Approximate values from a learned model for known or invented materials (not calculations).

ML-HSE06+SOC run on junction between Ga₀.₃₁₂₅Al₀.₆₈₇₅N and Al₀.₇₅In₀.₂₅N (substrate: Al₀.₁₈₇₅Ga₀.₈₁₂₅N(0001)) finished: estimated band gap of In₀.₂₅Al₀.₇₅N = 3.50 eV
ML-HSE06+SOC run on junction between InP and Ga₀.₆₂₅Al₀.₃₇₅As (substrate: GaAs(110)) finished: estimated band gap of Al₀.₃₇₅Ga₀.₆₂₅As = 1.83 eV